A machine-learned model estimated all of the following values to approximate the stated functional; they are not calculations or measurements. Some random noise has been added.

Density functional theory with ML-estimated HSE06 puts the neutral-interstitial binding energy for the defect in α-germanium made by adding a single Mo interstitial to a complex of one vacancy and two In on adjoining lattice sites at 1.6 eV.
The ML-estimated r²SCAN+rVV10 functional places the impurity-modified work of separation for a film of Ag(001) on Sc₂O₃(110) with 5.9e14 atoms/cm² of F at the interface (remark: this method failed a lab check: a work of adhesion's change between two substrates) at 1.54 J/m2.
In the case of the Cu₃Au(111)/IrO₂(101) stack with 0.62 ML of Cr between the layers (remark: not checked against measurements), the relaxed separation energy per unit area from ML-estimated r2SCAN is 2.6 J/m2.
The short answer is that the ML-estimated HSE06 E_b (neutral defects, energy cost of separating the pair) for the W-Nb pair (W_Si–Nbᵢ) in zirconium orthosilicate (I4₁/amd, #141) is 4.58 eV.
Evaluating the binding energy (positive if they attract) (between neutral defects) for an Au-for-B substitution complexed with a Se-for-N substitution in h-BN with ML-estimated HSE06 gives 5.8 eV.
The ML-estimated HSE06 number for the binding energy (neutral pair from neutral constituents, energy cost of separating the pair) of Y on Al's site next to interstitial O in theta-Al2O3 (C2/m) is 0.92 eV.
Here the binding energy (positive if they attract) (between neutral defects) for interstitial H next to interstitial W in h-BN (P63/mmc) is given by ML-estimated HSE06 as about 2.7 eV.
Evaluating the relaxed work of separation (cost per unit area of detaching the film, with the impurity on the more favourable face) for the Cd(0001)/zinc blende-type SiC(110) stack with H at 1.05 monolayer coverage between the layers (remark: not checked against measurements) with ML-estimated r2SCAN gives about 0.19 J/m2.
Note that the ML-estimated HSE06 binding energy Eb (positive = bound) for neutral pair from neutral constituents for the vacancy–Fe complex (V_{Ga}–Fe_{i}) in CuAu-type InGaAs2 (ordered alloy phase) is 3.66 eV.
When a Ca–Na defect pair (Ca(Si)–Na(i)) in diamond cubic elemental silicon is treated with ML-estimated HSE06, the binding energy of the complex (neutral defects, isolated defects minus complex) is about 1.71 eV.
For the association energy (> 0 is attractive) for neutral defects of Ge on Zn's site next to interstitial N in InGaZnO4 (P2/m, an ordered alloy), ML-estimated HSE06 yields 2.1 eV.
ML-estimated HSE06 | a phosphorus–antimony defect pair (P_C–Sb_Si) in zinc-blende silicon carbide | binding energy Eb for neutral pair from neutral constituents (positive = bound) | about 0.9 eV
Using ML-estimated HSE06, we find that the binding energy (positive if they attract) (between neutral defects) for a defect pair of a substitutional Mo atom and a N interstitial defect in Ge is 2.9 eV.
Estimated segregation energy (dopant energy at the best interface site minus that inside the semiconductor) for substitutional Sb on the Si site at the interface of Si(110) with an overlayer of FeB₄ (remark: an idealized interface) (ML-estimated r2SCAN): about -0.7 eV.
For the In(101)-on-Al-terminated LiAlO₂(101) interface carrying 1.00 ML of S (remark: this method failed a lab check: a work of adhesion's change between two substrates), the ML-estimated r²SCAN+rVV10 relaxed separation energy per unit area is 0.93 J/m2.
